P4/nmm TmOI(001) on P-4m2 AlGaAs2(100) [zincblende (110)] was studied in ML-r²SCAN+rVV10 (remark: this method failed a lab check), where its work of separation equals 0.20 J/m². Within ML-r²SCAN+rVV10, TmN(100)/BaSnO3(100) (remark: this method failed a lab check) is found to have a work of separation of 1.76 J/m². PbSe(100)/Cu2GeTe3(101) was studied in ML-r²SCAN+rVV10 (remark: this method failed a lab check), where its work of separation equals 0.52 J/m². Bi(0001)/HgIn(11-20) was studied in ML-r²SCAN+rVV10 (remark: this method failed a lab check), where its work of separation equals 0.60 J/m².